Output of a DFT surrogate for materials that may not exist.

* In2MgKSb2 in P312: ML-r2SCAN+rVV10 incompressibility 28.0 GPa
* TiMgBi2O6 in P21/c: ML-r2SCAN (remark: without LO-TO splitting) highest-frequency Γ mode without LO–TO splitting 666 cm-1
* Mg3La in contact with silicon(111), with segregated Sb: ML-r2SCAN with HSE06 band edges (remark: this method failed a lab check) barrier height ΦBn 0.31 eV
* interface between rhenium(0001) and magnesium tungstate (010): ML-r2SCAN+rVV10 with HSE06 band edges barrier height ΦBn 0.63 eV
* CaSr3O4 in Cmmm: ML-r2SCANh clamped-ion dielectric permittivity ε(∞) 3.39
* Nd3Ti2Bi9Cl4O20 in C2/c: ML-r2SCAN incompressibility 57 GPa
* Ni4Zr4Ge3C in P63/mmc: ML-PBEsol elastic shear modulus 89 GPa
* amorphous AlSeS (atomic ratio Al:Se:S = 30:48:22): ML-r2SCAN+rVV10 (remark: a learned potential made the glass) density (d) 3.49 g cm⁻³
* LiSbO2 in P63/mmc: ML-HSE06 formation energy from the elements -1.50 eV/atom
* amorphous Mg49Hf20Sr16Nb15 oxide: ML-r2SCAN+rVV10 (remark: a learned potential made the glass) density (d) 5.20 g cm⁻³
* IrGe in contact with zinc oxide (000-1): ML-r2SCAN γ_int 1.35 J/m^2
* zinc selenide (110) [F-43m] deposited on PdP2O6(010) [Pmna]: ML-r2SCAN+rVV10 with HSE06 band edges VBM of the film relative to the substrate 1.86 eV